Rough figures, taken from calculations and perturbed at random

BN (space group F-43m), vacant N site and the C-on-B substitution side by side
functional: approximate HSE06
remark: C_B–v_N(-2) can rearrange into a lower defect; the host may rearrange around C_B–v_N(-2); C_B–v_N can rearrange into a lower defect
transition level below conduction band (0/-2): 1.2 eV

beta-Ga2O3 (space group C2/m), silicon atom occupying a gallium site beside lithium replacing a gallium atom
functional: approximate HSE06
ε(0/-1) measured down from the conduction band edge: 3.4 eV

monoclinic ZrO2, nearest-neighbour pair of substitutional Hf on the Zr site and one Ti atom in place of a host Zr atom
functional: approximate HSE06
distance of the 0/-1 level below the conduction band: 1.67 eV

Cu2O (space group Pn-3m), N on O's site next to N on O's site
functional: approximate HSE06
depth of the +1/0 level below the CBM: 1.86 eV

zircon (ZrSiO4), F_O-N_O pair
functional: approximate HSE06
+2/+1 level below the conduction band minimum: 5.42 eV